Surrogate-model predictions

wurtzite ZnO (P63mc), Sc on Zn's site next to interstitial Ni by estimated DFT-HSE06 (remark: shallow levels aren't counted) → transition level below conduction band (+3/+2) 2.19 eV
m-HfO2, S-on-O substitution neighboring an Ag-on-Hf substitution (S_O–Ag_Hf) by ML-DFT-HSE06 (remark: shallow levels aren't counted) → transition level below conduction band (+1/-1) 3.27 eV
4H-SiC (No. 186), Mg-on-C substitution neighboring an Ag-on-C substitution (Mg_C–Ag_C) by estimated DFT-HSE06 (remark: shallow levels aren't counted) → transition level below conduction band (-2/-3) 0.48 eV
α-Al2O3, Fe interstitial defect neighboring a Zn-on-Al substitution (Fe_i–Zn_Al) by ML-predicted DFT-HSE06 (remark: shallow levels aren't counted) → transition level below conduction band (0/-1) 2.65 eV
rhombohedral perovskite AlLaO3, K-on-Al substitution neighboring an I-on-O substitution (K_Al–I_O) by ML-estimated DFT-HSE06 (remark: shallow levels aren't counted) → transition level below conduction band (+4/+3) 5.19 eV
wurtzite GaN, Si-on-N substitution neighboring an O-on-N substitution (Si_N–O_N) by ML-DFT-HSE06 (remark: shallow levels aren't counted) → transition level below conduction band (+2/+1) 2.42 eV
monoclinic ZrO2 (No. 14), F interstitial defect neighboring a Lu-on-Zr substitution (F_i–Lu_Zr) by ML-predicted DFT-HSE06 (remark: shallow levels aren't counted) → transition level below conduction band (0/-1) 4.02 eV
beta-Si3N4, K interstitial defect neighboring a Be-on-Si substitution (K_i–Be_Si) by ML-DFT-HSE06 (remark: shallow levels aren't counted) → transition level below conduction band (+1/0) 5.57 eV